These calculated values have been blurred a little, so none is exact.

Density functional theory with approximate r2SCAN puts the partition energy (inside Si0.75Ge0.25 less inside Si) for interstitial fluorine at the interface of Si$_{0.75}$Ge$_{0.25}$ grown on (110)-oriented silicon (1.19×10¹⁴ cm⁻²) (remark: the alloy is an ordered stand-in) at about -0.1 eV.
We report the approximate r2SCAN partition energy (inside Ge less inside Si) for Bi substituting for Ge or Si at the Ge/Si(111) heterointerface (1.95×10¹⁴ cm⁻²) as about 0.17 eV.
The approximate HSE06 prediction for the partition energy (inside Si0.5Ge0.5 less inside Ge) of Li as an interstitial at the interface of Si0.5Ge0.5 on Ge(001) (1.55×10¹⁴ per cm²) (remark: the alloy is an ordered stand-in) is about -0.17 eV.
For Br as an interstitial at the interface of Si0.5Ge0.5 on Ge(001) (1.55×10¹⁴ per cm²) (remark: the alloy is an ordered stand-in), the partition energy (inside Si0.5Ge0.5 less inside Ge) expected from approximate r2SCAN is 0.02 eV.
Approximate HSE06 | substitutional In on Ge or Si sites at the Si$_{0.5}$Ge$_{0.5}$/Si(111) interface (1.95×10¹⁴ cm⁻²) (remark: the alloy is an ordered stand-in) | partition energy (inside Si0.5Ge0.5 less inside Si) | about -0.4 eV
Applied to substitutional Cd on the Al or Ga site at the AlN/GaN(0001) heterointerface (2.85×10¹⁴ cm⁻²), approximate r2SCAN gives the partition energy (inside AlN less inside GaN) as about 0.05 eV.
The approximate r2SCAN number for the partition energy (inside Si0.75Ge0.25 less inside Si) of substitutional N on Ge or Si sites at the Si$_{0.75}$Ge$_{0.25}$/Si(001) interface (1.69×10¹⁴ cm⁻²) (remark: another sort of site lies lower; the alloy is an ordered stand-in; a nearly equal site gives another shift) is -0.08 eV.
For reference, the approximate r2SCAN partition energy (inside Si0.5Ge0.5 less inside Ge) for Ga substituting for Ge or Si at the interface between Si$_{0.5}$Ge$_{0.5}$ and the Ge(001) substrate (1.55×10¹⁴ cm⁻²) (remark: the alloy is an ordered stand-in) is about 0.35 eV.
The approximate r2SCAN result for the partition energy (inside Ge less inside Si) of N substituting for Ge or Si at the Ge/Si(111) heterointerface (1.95×10¹⁴ cm⁻²) (remark: another sort of site lies lower) is 0.5 eV.
Within the approximate HSE06 approximation, the partition energy (inside Ge less inside Si) for N substituting for Ge or Si at the Ge/Si(110) heterointerface (1.59×10¹⁴ cm⁻²) (remark: another sort of site lies lower) takes the value about 0.41 eV.
As for As substituting for Ge or Si at the interface between Si$_{0.5}$Ge$_{0.5}$ and the Ge(001) substrate (1.55×10¹⁴ cm⁻²) (remark: the alloy is an ordered stand-in), the partition energy (inside Si0.5Ge0.5 less inside Ge) with approximate HSE06 comes out at about -0.2 eV.
For substitutional N on Ge or Si sites at the Si$_{0.75}$Ge$_{0.25}$/Si(001) interface (1.69×10¹⁴ cm⁻²) (remark: another sort of site lies lower; the alloy is an ordered stand-in; a nearly equal site gives another shift), the partition energy (inside Si0.75Ge0.25 less inside Si) expected from approximate r2SCAN is about -0.1 eV.
For reference, the approximate r2SCAN partition energy (inside Si0.75Ge0.25 less inside Si) for S in place of Ge or Si at the interface of Si0.75Ge0.25 on Si(110) (1.19×10¹⁴ per cm²) (remark: the alloy is an ordered stand-in) is about -0.1 eV.
The approximate r2SCAN value of the partition energy (inside In0.25Ga0.75N less inside GaN) for Al in place of Ga or In at the interface of In0.25Ga0.75N on GaN(0001) (2.85×10¹⁴ per cm²) is -0.10 eV.
Approximate HSE06 puts the partition energy (inside Si0.5Ge0.5 less inside Si) for substitutional Bi on Ge or Si sites at the Si$_{0.5}$Ge$_{0.5}$/Si(001) interface (1.69×10¹⁴ cm⁻²) (remark: the alloy is an ordered stand-in) at 0.13 eV.
The short answer is that the approximate r2SCAN partition energy (inside Si0.5Ge0.5 less inside Si) for Na as an interstitial at the interface of Si0.5Ge0.5 on Si(111) (1.95×10¹⁴ per cm²) (remark: the alloy is an ordered stand-in) is -0.24 eV.
The table lists the approximate HSE06 partition energy (inside Ge less inside Si0.25Ge0.75) for the Ge/Si$_{0.25}$Ge$_{0.75}$(001) heterojunction with Na incorporated interstitially at the interface (1.59×10¹⁴ cm⁻²) (remark: the alloy is an ordered stand-in) as 0.1 eV.
